Estimated by a model fitted to DFT

1. film of tetragonal NbPd3(001) on body-centered cubic potassium(111): ML-r2SCAN+rVV10 work of separation 1.34 J/m²
2. film of cubic hafnium carbide (100) on columbite-type calcium metaniobate (010): ML-r2SCAN+rVV10 (remark: this method failed a lab check: work of separation) work of separation 1.32 J/m²
3. film of face-centered cubic platinum(110) on titanium disilicide (010) [Cmcm]: ML-r2SCAN+rVV10 work of separation 4.84 J/m²
4. tantalum(110) bonded to CrB-type vanadium monoboride (101): ML-r2SCAN+rVV10 (remark: this method has passed no lab check, and failed one on pairs that react) work of separation 5.08 J/m²
5. film of hexagonal AuSn(0001) on B2 TbZn(111): ML-r2SCAN+rVV10 work of separation 3.1 J/m²
6. film of cubic zirconium carbide (100) on cubic argon(100): ML-r2SCAN+rVV10 (remark: this method failed a lab check: work of separation) work of separation 0.19 J/m²
7. film of body-centered cubic tungsten(100) on hexagonal Ta2GaC(0001): ML-r2SCAN+rVV10 work of separation 5.62 J/m²
8. film of cubic thorium mononitride (100) on tetragonal tantalum phosphide (001): ML-r2SCAN+rVV10 work of separation 2.84 J/m²
9. Pnma HfSi(110) on P-4m2 HgCdTe2(112) [zincblende (110)]: ML-r2SCAN+rVV10 (remark: this method failed a lab check: work of separation) work of separation 1.16 J/m²
10. P42/mnm ZnF2(110) on Ibam Ba2ZnAs2(010): ML-r2SCAN+rVV10 work of separation 0.86 J/m²
11. film of face-centered cubic rhodium(111) on tetragonal tantalum arsenide (001): ML-r2SCAN+rVV10 work of separation 5.89 J/m²
12. film of cubic ruthenium aluminide (100) on CuAu-I-type platinum manganese (001): ML-r2SCAN+rVV10 work of separation 5.52 J/m²
13. film of orthorhombic perovskite lanthanum chromite (110) on tetragonal La2Pd2O5(110): ML-r2SCAN+rVV10 work of separation 1.9 J/m²
14. barium(110) bonded to Ca-terminated orthorhombic perovskite-type calcium stannate (010): ML-r2SCAN+rVV10 (remark: this method failed a lab check: a work of adhesion's change between two substrates) work of separation 0.96 J/m²
15. platinum(001) bonded to X2 oxyorthosilicate-type yttrium orthosilicate (001): ML-r2SCAN+rVV10 (remark: this method failed a lab check: a work of adhesion's change between two substrates) work of separation 1.16 J/m²
16. film of trigonal tin disulfide (0001) on cubic carbon(111): ML-r2SCAN+rVV10 work of separation 1.45 J/m²
17. film of tetragonal TiAlN2(001) [rock salt (100)] on tetragonal cobalt distannide (101): ML-r2SCAN+rVV10 work of separation 1.61 J/m²
18. Fd-3m SrPd2(100) on Pm-3m AuZn(111): ML-r2SCAN+rVV10 work of separation 2.61 J/m²
19. film of cubic LaZn(110) on orthorhombic Pd3Te2(010): ML-r2SCAN+rVV10 work of separation 2.34 J/m²
20. film of tetragonal tetrapalladium sulfide (110) on cubic vanadium nitride (100): ML-r2SCAN+rVV10 work of separation 2.31 J/m²
21. film of tetragonal CsAuCl3(112) on cubic barium telluride (100): ML-r2SCAN+rVV10 work of separation 0.21 J/m²
22. P-6m2 MoC(10-11) on Fm-3m Au(100): ML-r2SCAN+rVV10 work of separation 2.95 J/m²
23. film of tetragonal VNi3(101) on cubic cadmium telluride (110): ML-r2SCAN+rVV10 (remark: this method failed a lab check: work of separation) work of separation 2.21 J/m²
24. Nb(110) on WSi2(101) (molybdenum disilicide structure): ML-r2SCAN+rVV10 (remark: this method has passed no lab check, and failed one on pairs that react) work of separation 4.19 J/m²
25. film of tetragonal FeNi(100) on monoclinic tantalum triselenide (001): ML-r2SCAN+rVV10 work of separation 2.12 J/m²
26. film of tetragonal hafnium dihydride (112) on trigonal gallium phosphate (0001): ML-r2SCAN+rVV10 (remark: this method failed a lab check: work of separation) work of separation 2.9 J/m²
27. indium(101) bonded to trigonal boria-type boron oxide (01−11): ML-r2SCAN+rVV10 (remark: this method failed a lab check: a work of adhesion's change between two substrates) work of separation 0.24 J/m²
28. film of hexagonal titanium(10-11) on tetragonal scandium phosphate (110): ML-r2SCAN+rVV10 (remark: this method failed a lab check: work of separation) work of separation 1.77 J/m²
29. film of tetragonal zinc fluoride (101) on chalcopyrite copper indium telluride (110): ML-r2SCAN+rVV10 work of separation 0.44 J/m²
30. Pm-3m HoHg(110) on Fm-3m ZrB12(100): ML-r2SCAN+rVV10 work of separation 3.13 J/m²
31. film of tetragonal Hf3Te2(001) on cubic iron disulfide (100): ML-r2SCAN+rVV10 (remark: this method failed a lab check: work of separation) work of separation 0.79 J/m²
32. P3121 IrGe4(10-11) on Fm-3m NaI(100): ML-r2SCAN+rVV10 (remark: this method failed a lab check: work of separation) work of separation 0.37 J/m²